Surrogate-model predictions

zinc-blende GaAs, complex of In in place of one Ga atom and a Na atom at an interstitial site; ML-predicted HSE06; neutral binding energy: 0.04 eV
wurtzite GaN, Y on Ga's site next to interstitial Cu; ML-estimated HSE06; binding energy (positive if they attract) (Y_Ga(0) + Cu_i(+2) → Y_Ga–Cu_i(+2)): 0.23 eV
4H-SiC, nearest-neighbor pair of Sc in place of one Si atom and a Li atom occupying a Si site; ML-predicted HSE06; neutral-state association energy: 0.5 eV
β-Si3N4, substitutional As on the Si sublattice next to interstitial O; ML-predicted HSE06; stabilization energy of the pair in As_Si(+1) + O_i(-1) → As_Si–O_i(0): 0.94 eV
monoclinic ZrO2, one N atom in place of a host O atom adjacent to the Co_i defect; ML-predicted HSE06; binding energy (Fermi level at the host's own trapped hole's level): -2.01 eV
zinc-blende InP, complex of a C atom at an interstitial site and interstitial K; ML-predicted HSE06; energy released by the reaction C_i(+1) + K_i(+1) → C_i–K_i(+2): 0.08 eV
monoclinic HfO2 (P21/c), B_Hf-Be_Hf complex; ML-predicted HSE06; E_B (neutral): 1.52 eV
corundum (Al2O3), In on Al's site next to Si on Al's site; ML-estimated HSE06; binding energy at E_F = the conduction band's bottom: 0.31 eV